ML-r2SCAN gives cubic Cd2Ru2O7 (Fd-3m) (remark: without LO-TO splitting) a top zone-centre optical mode of 759 1/cm.